Machine-learning estimates, not calculations

crystal  symmetry  system  functional  result
cubic BAs  F-43m  S atom occupying an As site beside a P atom occupying an As site  estimated HSE06  stabilization energy of the pair in P_As(0) + S_As(+1) → P_As–S_As(+1) 0.01 eV
wurtzite ZnO  -  one Ti atom in place of a host Zn atom in the first coordination shell of substitutional Si on the Zn site  ML-HSE06  binding energy (positive if they attract) (between neutral defects) -0.46 eV
zinc-blende AlAs  -  first-neighbour pair formed by Ba at a site normally held by Al and substitutional Cl on the As site  ML-estimated HSE06  association energy for Ba_Al(-1) + Cl_As(+1) → Ba_Al–Cl_As(0) 1.36 eV
β-Ga2O3  -  interstitial Li directly beside the V_Ga defect  ML-HSE06  binding energy evaluated at the host's own trapped hole's level -0.08 eV
cubic diamond (C)  -  1NN complex of substitutional B on the C site with an interstitial Be atom  ML-predicted HSE06  energy released by the reaction B_C(-1) + Be_i(+1) + h⁺ → B_C–Be_i(+1) 1.59 eV
diamond-cubic Ge  -  nearest-neighbour pair of Ti on the Ge sublattice and P occupying one Ge site  ML-HSE06  binding energy with the Fermi level at the conduction band's bottom 0.24 eV
zinc-blende GaP  -  Re at a Ga site beside Hf in place of one Ga atom  ML-predicted HSE06  complex binding energy for total charge +3 -0.55 eV
m-HfO2  -  vacant Hf site next to an extra, interstitial O atom  ML-estimated HSE06  pair binding energy at total charge +1 2.09 eV